Estimates for ideal, clean interfaces

We ran surrogate r2SCAN+rVV10 on the hexagonal manganese antimonide (10$\bar{1}$0)/tetragonal PZT 50/50 (100) [perovskite (110)] interface (remark: this method failed a lab check: work of separation) and found that its work of separation is 1.07 J m⁻². When Im-3m W(100) on Ia-3 In2O3(100) is calculated with surrogate r2SCAN+rVV10 (remark: this method failed a lab check: work of separation), the work of separation is 3.23 J m⁻². We ran surrogate r2SCAN+rVV10 on P213 ZrOS(110) on F-43m ScAuSn(110) and found that its work of separation is 1.37 J m⁻². We ran surrogate r2SCAN+rVV10 on F-43m BAs(100) on P-421m BaS3(001) and found that its work of separation is 1.12 J m⁻².